Estimates, from a fitted model

For each compound: ML-estimated melting point T_m [K]; ML-estimated characteristic Debye temperature [K]; ML-estimated polycrystalline shear modulus [gigapascals]; ML-estimated modulus of elasticity [GPa]
MgLa<sub>2</sub>NaRb<sub>6</sub>Cl<sub>15</sub> 950, 196, 9.7, 24.6
K3AuBr6 654, 128, 6.0, 15.7
Sm<sub>0.05</sub>Nd<sub>0.95</sub>Pt<sub>5</sub> 2214, 271, 82, 219
SO 289, 205, 6.5, 16.5
Cr<sub>3.2</sub>Pt<sub>0.8</sub> 1899, 417, 91, 234
Zn<sub>3</sub>O 859, 286, 31.4, 82
Bi<sub>3</sub>PrKBr<sub>13</sub> 674, 122, 7.0, 18.2
ZnAg<sub>2</sub>GeSe<sub>4</sub> 1082, 197, 16.9, 46.8